Surrogate-model predictions

Crystal  Theory  Remark  Result
film of CaTi2O4(021) (Cmcm) on MgF2(101) (P4_2/mnm)  ML-r²SCAN+rVV10  this method failed a lab check: work of separation  interface separation energy 1.1 J/m²
Re-terminated rhenium diboride-type ReB2(0001) with a TiN(001) overlayer  ML-r²SCAN+rVV10  this method has passed no lab check, and failed one on pairs that react  work of interfacial separation per unit area 3 J/m²
P63/mcm Y5Ge3(10-10) on Fm-3m Cu(100)  ML-r²SCAN+rVV10  -  interface separation energy 2.8 J/m²
P6/mmm NbAu2(11-20) on P63/mmc ScTe(10-10)  ML-r²SCAN+rVV10  -  interface separation energy 1.4 J/m²
Ta-terminated ε-Fe2N-type Ta2N(10−11) with a La(001) overlayer  ML-r²SCAN+rVV10  this method has passed no lab check, and failed one on pairs that react  work of interfacial separation per unit area 3.2 J/m²
film of NbIr3(110) (Pm-3m) on Pr2O2Se(0001) (P-3m1)  ML-r²SCAN+rVV10  this method failed a lab check: work of separation  interface separation energy 2 J/m²
film of La10Si8O3(10-10) (P6/mmm) on ZnSb2O6(101) (P4_2/mnm)  ML-r²SCAN+rVV10  this method failed a lab check: work of separation  interface separation energy 3.3 J/m²
film of TmMg(100) (Pm-3m) on PdAs2(100) (Pa-3)  ML-r²SCAN+rVV10  -  interface separation energy 3.2 J/m²